a-SiO2 with an Y3Au metal gate by ML-DFT (r2SCAN) (remark: a learned potential made the glass) → unrelaxed work of separation 3.2 J/m²
a-SiO2 with a Ni3Pd metal gate by ML-DFT (r2SCAN) (remark: a learned potential made the glass) → unrelaxed work of separation 0.6 J/m²
a-SiO2 with a largely disordered AlPt metal gate by ML-DFT (r2SCAN) (remark: a learned potential made the glass) → unrelaxed work of separation 1.1 J/m²
a-ZrO2 with a Hf3Zr metal gate by ML-DFT (r2SCAN) (remark: a learned potential made the glass) → unrelaxed work of separation 4.4 J/m²